Estimated by a model fitted to DFT

Task: estimate the ML-HSE06 result for the C_O-Fe_Be complex in wurtzite BeO [P63mc] (remark: shallow levels aren't counted).
Answer: -1/-2 thermodynamic level below the CBM 3.62 eV

Task: estimate the surrogate HSE06 result for a Zn_Al substitution paired with substitutional Zn on the Al sublattice in wurtzite AlN [P63mc] (remark: shallow levels aren't counted).
Answer: -1/-2 thermodynamic level below the CBM 3.84 eV

Task: estimate the ML-HSE06 result for the Fe_Ga-Fe_i complex in β-Ga2O3 (remark: shallow levels aren't counted).
Answer: +2/+1 transition level relative to the CBM (downward) 2.27 eV

Task: estimate the ML-estimated HSE06 result for a nearest-neighbor pair of Mg at a Zr site and Mg on the Zr site in ZrSiO4 [I41/amd] (remark: shallow levels aren't counted).
Answer: depth of the -1/-2 level below the CBM 5.06 eV

Task: estimate the ML-estimated HSE06 result for the Zr vacancy and N on the O sublattice on neighbouring sites in Hf0.5Zr0.5O2 in hafnia's polar orthorhombic form, with Hf and Zr in alternate (001) planes (remark: shallow levels aren't counted).
Answer: distance of the 0/-1 level below the conduction band 3.06 eV

Q: What does ML-HSE06 give for the Al_Ga-Mn_Ga pair in InGaZnO4 [P2/m] (an ordered alloy) (remark: shallow levels aren't counted)?
A: The +1/0 transition level relative to the CBM (downward) is 1.83 eV.

Task: estimate the surrogate HSE06 result for the N_Ge-Pd_Ge pair in SiGe, ordered as zinc blende (the real alloy is random) (remark: shallow levels aren't counted).
Answer: ε(0/-1) measured down from the conduction band edge 0.6 eV

Task: estimate the estimated HSE06 result for an extra Si atom between lattice sites immediately neighbouring the Na_i defect in c-Si (remark: shallow levels aren't counted).
Answer: CBM-referenced depth of ε(+3/+1) 0.98 eV

Task: estimate the ML-predicted HSE06 result for Sb substituting for Al in the first coordination shell of the Ge-on-Al substitution in α-Al2O3 [R-3c] (remark: shallow levels aren't counted).
Answer: distance of the +1/-1 level below the conduction band 2.66 eV

Q: What does estimated HSE06 give for a Cu_i interstitial beside a Ti_Zn substitution in sphalerite ZnTe (remark: shallow levels aren't counted)?
A: The transition level below conduction band (+3/+2) is 2.18 eV.

Task: estimate the surrogate HSE06 result for one Ni atom in place of a host Hf atom in the first coordination shell of interstitial C in hafnon, HfSiO4 (remark: shallow levels aren't counted).
Answer: +3/+2 level below the conduction band minimum 6.47 eV

Task: estimate the ML-predicted HSE06 result for the nearest-neighbour pair of substitutional Sc on the Si site and interstitial K in 4H-SiC (remark: shallow levels aren't counted).
Answer: depth of the +1/0 level below the CBM 2.99 eV

Q: What does surrogate HSE06 give for substitutional calcium on the silicon sublattice next to hafnium in place of one silicon atom in quartz (SiO2) [P3221] (remark: shallow levels aren't counted)?
A: The -1/-2 transition level relative to the CBM (downward) is 4.24 eV.

Q: What does ML-estimated HSE06 give for the Be-on-Mg substitution directly beside the Na_i defect in MgO [Fm-3m] (remark: shallow levels aren't counted)?
A: The CBM-referenced depth of ε(+2/+1) is 6.46 eV.

Task: estimate the ML-HSE06 result for the nearest-neighbour pair of the Cl interstitial and the O_i defect in ZB InP (remark: shallow levels aren't counted).
Answer: transition level below conduction band (+1/-1) 0.49 eV

Q: What does surrogate HSE06 give for the Cu interstitial immediately neighbouring substitutional Na on the Hf site in monoclinic HfO2 (remark: shallow levels aren't counted)?
A: The E_C − ε(-2/-4) is 0.16 eV.

Q: What does ML-estimated HSE06 give for a nearest-neighbor pair of F on the O site and C replacing an O atom in quartz-type GeO2 (remark: shallow levels aren't counted)?
A: The transition level below conduction band (+1/0) is 2.87 eV.

Q: What does surrogate HSE06 give for substitutional Ni on the Ca sublattice beside a Br atom occupying a F site in fluorite CaF2 (remark: shallow levels aren't counted)?
A: The depth of the -1/-2 level below the CBM is 1.93 eV.